These calculated values have been blurred a little, so none is exact

ferroelectric orthorhombic hafnium oxide, Si–Ta defect pair (Si(Hf)–Ta(Hf)) | approximate hybrid DFT (HSE06) (remark: some electrons of Si_Hf–Ta_Hf(-6) may be the host's own; Si_Hf–Ta_Hf(-6) may not be converged; the host may rearrange around Si_Hf–Ta_Hf(-6); some electrons of Ta_Hf(-4) may be the host's own) | binding energy (positive if they attract) (Si_Hf(-2) + Ta_Hf(-4) → Si_Hf–Ta_Hf(-6)) -0.85 eV
monoclinic ZrO2 [P21/c], Ti on Zr's site next to Y on Zr's site | approximate hybrid DFT (HSE06) | binding energy (positive if they attract) (between neutral defects) 0.08 eV